Surrogate-model predictions for possibly hypothetical materials (not simulated directly)

When WZrPdIr [I$\bar{4}$m2] is calculated with ML-r2SCAN, the imaginary part of the dielectric constant due to interband transitions at 2 eV is 26. When CaCu$_2$Al [P6$_3$/mmc] is calculated with ML-r2SCAN, the imaginary part of the dielectric constant due to interband transitions at 2 eV is 6.0. When Ba$_2$Pd$_4$GeSn$_3$ [C2/m] is calculated with ML-r2SCAN, the imaginary part of the dielectric constant due to interband transitions at 2 eV is 10. We ran ML-r2SCAN on LaY$_2$Zn$_2$Pt$_2$ [Cmmm] and found that its imaginary part of the dielectric constant due to interband transitions at 2 eV is 12. When Zr5Si [Cmmm] is calculated with ML-r2SCAN, the imaginary part of the dielectric constant due to interband transitions at 2 eV is 22. When SrPdPtAl2 [P4/nmm, No. 129] is calculated with ML-r2SCAN, the imaginary part of the dielectric constant due to interband transitions at 2 eV is 11. When Mg3Pt12Sn [P4/mmm] is calculated with ML-r2SCAN, the imaginary part of the dielectric constant due to interband transitions at 2 eV is 32. We ran ML-r2SCAN on CaRu$_4$Ge$_3$ [P4/mmm] and found that its imaginary part of the dielectric constant due to interband transitions at 2 eV is 12. When Ti$_{13}$Ir$_8$Al$_9$ [R3m] is calculated with ML-r2SCAN, the imaginary part of the dielectric constant due to interband transitions at 2 eV is 27. We ran ML-r2SCAN on Sr$_2$Ge$_2$Bi [P4/mbm] and found that its imaginary part of the dielectric constant due to interband transitions at 2 eV is 19. When Y$_3$Pd$_2$Ga$_3$ [Cmcm] is calculated with ML-r2SCAN, the imaginary part of the dielectric constant due to interband transitions at 2 eV is 13. We ran ML-r2SCAN on SrPd$_2$PtAs [P4/nmm] and found that its imaginary part of the dielectric constant due to interband transitions at 2 eV is 16. When La2Mg [I4/mmm] is calculated with ML-r2SCAN, the imaginary part of the dielectric constant due to interband transitions at 2 eV is 21. We ran ML-r2SCAN on Ca$_{12}$Ag$_6$Si [Im$\bar{3}$] and found that its imaginary part of the dielectric constant due to interband transitions at 2 eV is 11. When TiPd$_3$Al$_2$ [P$\bar{3}$m1] is calculated with ML-r2SCAN, the imaginary part of the dielectric constant due to interband transitions at 2 eV is 15. We ran ML-r2SCAN on HfFeCAs [P$\bar{6}$m2] and found that its imaginary part of the dielectric constant due to interband transitions at 2 eV is 18. We ran ML-r2SCAN on FeNi$_3$Ge$_2$Pd$_2$ [P1] and found that its imaginary part of the dielectric constant due to interband transitions at 2 eV is 22. When Y2MgTi3B12 [P6/mmm] is calculated with ML-r2SCAN, the imaginary part of the dielectric constant due to interband transitions at 2 eV is 16. We ran ML-r2SCAN on Ir6CuAl [P4/mmm] and found that its imaginary part of the dielectric constant due to interband transitions at 2 eV is 31. When Ag$_3$Au$_4$Co$_4$ [P$\bar{3}$m1] is calculated with ML-r2SCAN, the imaginary part of the dielectric constant due to interband transitions at 2 eV is 14. When Ca$_8$In [I4/mmm] is calculated with ML-r2SCAN, the imaginary part of the dielectric constant due to interband transitions at 2 eV is 6.0. When LaNi2Cu4 [I4/mmm] is calculated with ML-r2SCAN, the imaginary part of the dielectric constant due to interband transitions at 2 eV is 18. We ran ML-r2SCAN on Ag$_3$Ga$_{13}$ [Amm2] and found that its imaginary part of the dielectric constant due to interband transitions at 2 eV is 26. We ran ML-r2SCAN on Sr$_2$RhIrZn$_6$ [Immm] and found that its imaginary part of the dielectric constant due to interband transitions at 2 eV is 10. When TiMo [Cmmm] is calculated with ML-r2SCAN, the imaginary part of the dielectric constant due to interband transitions at 2 eV is 23. When Ti2Si15Bi3Ir19Pt [Cmmm] is calculated with ML-r2SCAN, the imaginary part of the dielectric constant due to interband transitions at 2 eV is 18. We ran ML-r2SCAN on MgPd$_2$Sb [I4/mmm] and found that its imaginary part of the dielectric constant due to interband transitions at 2 eV is 16. We ran ML-r2SCAN on Ge$_6$SbAs$_2$S$_3$ [C2/m] and found that its imaginary part of the dielectric constant due to interband transitions at 2 eV is 11. We ran ML-r2SCAN on ScZrSnN [P$\bar{3}$m1] and found that its imaginary part of the dielectric constant due to interband transitions at 2 eV is 18. When Sr$_3$Ge$_4$P$_2$ [C2/m] is calculated with ML-r2SCAN, the imaginary part of the dielectric constant due to interband transitions at 2 eV is 9. We ran ML-r2SCAN on SrPt$_4$Sn$_{12}$ [Im$\bar{3}$] and found that its imaginary part of the dielectric constant due to interband transitions at 2 eV is 18. When B2 ScAu is calculated with ML-r2SCAN, the imaginary part of the dielectric constant due to interband transitions at 2 eV is 4.4.